compound; space group; system; theory; remark; result
Y4RhSe3; Pm-3m; -; ML-DFT (r2SCAN); -; bulk modulus (K) 77 GPa
Ca-Pt-Ba compound CaPt6Ba; P4/mmm; -; ML-DFT (r2SCAN); -; ρ_0λ along the best axis 11.5 ×10⁻¹⁶ Ω m²
PrU2Re4; Fm-3m; -; ML-DFT (r2SCAN); -; ε″ (interband, 1.5 eV) 46.1
La2ScPt4Ge3 (lanthanum scandium platinum germanide); Imm2; -; ML-DFT (r2SCAN); -; α_s (opaque sample) 49.1 %
Ba2MnTe3 (barium manganese telluride); P-1; -; ML-r²SCAN+rVV10; -; energy offset of the next same-spin conduction band 0.18 eV
Ca11CdBiSb4P3; P1; -; ML-r²SCAN+rVV10; -; splitting between the lowest and second-lowest conduction bands 0.10 eV
W (110) deposited on Li2SiO3 (100); -; -; ML-r²SCAN+rVV10; -; film–substrate separation 2.33 angstrom
Li2VF6; C2/m; at 300 K; ML-r²SCAN+rVV10; -; median mean free path Λ of thermal energy carriers 5.4 nm
Ca-Rh-Al compound Ca2RhAl3; Cm; -; ML-DFT (r2SCAN); -; average acoustic velocity 3.40 km/s
Ba-Rh-Ag compound Ba2Rh3Ag; Imm2; -; ML-r²SCAN+rVV10; -; mass per unit volume 8.06 g cm⁻³
C20H16MnN6O10; P-1; -; ML-r²SCAN+rVV10; -; energy separation to the next valence band of the same spin 0.183 eV
NiO8Se2Sr; R-3; -; ML-r²SCAN+U and HSE06; -; total IR intensity 4929 km/mol
Ca2MnBiSb (calcium manganese bismuth antimonide); Cmc2_1; -; ML-r²SCAN+rVV10 and r²SCAN; -; binding energy of the hole polaron 13.6 meV
Sr16Sc6Sn3H18O36; Cm; -; ML-DFT (r2SCAN); -; electron Fröhlich parameter α_e 4.5
Zr8Ti3CuN6 (zirconium titanium copper nitride); R-3m; -; ML-DFT (r2SCAN); -; ε″ (interband, 1.5 eV) 25.9
NiZr2O5 (nickel zirconium oxide); Cmcm; C incorporated on the O sublattice (CO); ML-hybrid DFT (HSE06); further charges may be stable; (+/0) thermodynamic transition level below the conduction band edge 2.54 eV